Estimates, from a fitted model

Columns: ML-estimated band gap [electronvolts]; ML-estimated total thermal conductivity [W/(m K)]
CrAgP2S5.52Te0.48 | 1.24, 1.3
Ba3SbAsS3 | 1.46, 0.70
AgCe2Br7 [Fd-3m] | 3.27, 0.55
Cs2F6NaSc | 9.21, 1.4
Rb3Ag9(AsO4)4 | 2.27, 0.9
CsPrPdS3 | 1.59, 1.2
HoNb0.95P0.05O4 | 4.83, 2.6
CdS0.9Se0.1 | 2.27, 5.5
NaAlSiS4 | 4.18, 1.9
CsPb0.41Sn0.59I3 | 1.31, 0.30
RbSrCl3 | 7.59, 1.3
Ir0.201Al0.469Se2 | 1.39, 1.4
Yb0.1V1.9O5 | 2.09, 3.1
Cu3N0.93Br0.07O0.396 | 1.66, 2.8
Cs4SbAs3Se7 | 1.60, 0.45
Mg0.94AlCu0.06PO5 | 5.27, 4.5
Cu0.408K0.272Tl0.3InTe2 | 0.89, 0.53
Ba2Ta3Se5O18 | 4.24, 1.7
SrSc2O4 | 5.49, 4.5
Ca2.9Y1.1Bi3 | 0.24, 1.4
Cs6FHo21Te34 | 1.20, 0.9
Sr3In0.99Al0.01As3 | 1.00, 1.2
CsPO3 | 7.29, 1.5
Na3Mg3Sn3Sb5 | 0.51, 1.5
Ca0.94Sr0.06I2 | 5.87, 1.3
Al6Ge3RuPb3Se20 | 1.81, 0.67
Li2Al2SnS6 | 3.22, 1.9
NS2PF6 | 4.05, 1.2
K2SnIBr5 | 2.20, 0.50
Cs3GdAs2S8 | 2.42, 0.79
Cu1.92O0.99B0.0072N0.0828 | 2.44, 3.2
GaAs0.42P0.58 [No. 216] | 2.03, 24